CaZrAs2O8 (C2/m) | ML-HSE06 hybrid DFT | ε_∞ 3.1